Machine-learning estimates for known or invented materials (not first-principles results)

Al1 F13 Sc3 Tl1 [P-1]; ML-HSE06 hybrid DFT; estimated band gap: 6.79 eV